# Estimates from a network trained on simulations for possibly hypothetical materials (not simulated directly)

Q: What does ML-HSE06 give for cubic IrMg6O8 in Fm-3m?
A: The predicted band gap Eg is 1.60 eV.

Q: What does ML-r2SCAN give for orthorhombic Ga5W3 in Cmcm?
A: The intrinsic resistivity at 300 K is 62 μΩ cm.

Q: What does ML-HSE06+D3 give for rhombohedral PdO2 in R-3m?
A: The εs is 10.3.

Q: What does ML-r2SCAN+rVV10 with HSE06 band edges give for CuAu (101) bonded to SiO2 (0001) (quartz structure)?
A: The Ec − EF at the interface is 2.75 eV.